According to ML-r2SCAN, Ba5(AsO4)3Br [P63/m] has an effective hole mass of 7.0 m₀.
At the ML-r2SCAN level, Bi2La8O15 [P21] shows an effective hole mass of 5.5 m₀.
At the ML-r2SCAN level, NaSrLuH6 [P-6] shows an effective hole mass of 1.89 m₀.
According to ML-r2SCAN, LiLaH2O [P-1] has an effective hole mass of 1.07 m₀.
According to ML-HSE06 with spin-orbit coupling where it matters, averaged at 300 K, over all directions, Ta(CN2)N [Pm] (carriers: holes) has an average hole effective mass (HSE06) of 0.91 m₀.
At the ML-r2SCAN level, SnPdF6 [R-3m] shows an effective hole mass of 11.4 m₀.
At the ML-r2SCAN level, Sc15In32SbO72 [P3] shows an effective hole mass of 9.1 m₀.
At the ML-r2SCAN+rVV10 level, PbClF [P4/nmm] shows an effective hole mass of 1.64 m₀.